Estimates from a network trained on simulations for materials that may not exist (not calculations).

At the ML-r²SCAN+rVV10 with HSE06 band edges level, monolayer SnO on TaN(110) (remark: this method failed a lab check) shows an electron injection barrier of 1.80 eV.
At the ML-r2SCAN level, PdGa$_2$O$_5$ (R$\bar{3}$m, #166) shows an estimated electronic band gap of 1.61 eV.
At the ML-r²SCAN+rVV10 level, the (11-22) surface of CoBi (P63/mmc) shows a vacuum work function of 4.30 eV.
At the ML-r²SCAN+rVV10 with HSE06 band edges level, the Ti$_2$CCl$_2$/single-layer MoTe$_2$ contact (remark: this method failed a lab check) shows an electron injection barrier of 0.96 eV.
At the ML-r²SCAN+rVV10 level, Ca3Al2SiSnO6 (P21/c) shows an estimated electronic band gap of 1.53 eV.
According to ML-r2SCAN, Ga$_{14}$Cu$_7$Ir$_8$Pt$_3$ (P4/mmm, #123) has an estimated electronic band gap of 0.00 eV.
According to ML-r2SCAN, the (0001) LaAl$_2$ surface (P$\bar{3}$m1, #164) has a vacuum work function of 2.48 eV.
At the ML-HSE06 level, YBi2O4Cl (P4/mmm) shows an enthalpy of formation of -2.06 eV/atom.
According to ML-r²SCAN+rVV10 with HSE06 band edges, I-42d MgGeAs2(100) on I-42d CuInSe2(103) has a VBO (MgGeAs$_2$ − CuInSe$_2$) of 0.07 eV.
According to ML-HSE06, YBiTe3 (R-3m) has an ε$_{inf}$ of 11.9.
At the ML-r²SCAN with HSE06's shift level, amorphous Hf$_{0.63}$In$_{0.25}$Zr$_{0.12}$O$_{1.557}$N$_{0.212}$ (remark: a learned potential made the glass; this method failed a lab check) shows an estimated Tauc gap of 3.74 eV.
According to ML-r2SCAN, the (110) ordered BaGa$_{1.5}$In$_{0.5}$ surface (Pmm2, #25) has a specific surface energy of 0.68 J/m^2.
At the ML-r²SCAN+rVV10 with HSE06 band edges level, a tetragonal V$_3$B$_2$ (110) contact to rhombohedral InGaZnO$_4$ (11$\bar{2}$0) (remark: this method failed a lab check) shows an electron injection barrier of -0.13 eV.
At the ML-r2SCAN level, the (11$\bar{2}$0) ordered CdS$_{0.5}$Se$_{0.5}$ surface (R3m, #160) shows an E$_{vac}$ − E$_{VBM}$ of 6.09 eV.
According to ML-r2SCAN, the (111) Ta$_4$Ru$_2$C surface (Fd$\bar{3}$m, #227) has a specific surface energy of 2.84 J/m^2.
At the ML-r²SCAN+rVV10 with HSE06 band edges level, a Cr$_{\mathrm{Zn}}$ center in Y$_3$ScZn$_4$TeS$_9$ (P2$_1$, #4) (remark: further charges may be stable) shows a (+/0) defect level above the top of the valence band of 0.56 eV.